monoclinic Zr5Zn4In5Ga5 in P2/m / ML-r²SCAN / α_s (opaque sample): 43.6 %
Sc3NbGa2O2 in P3m1 / ML-r²SCAN / α_s (opaque sample): 46.4 %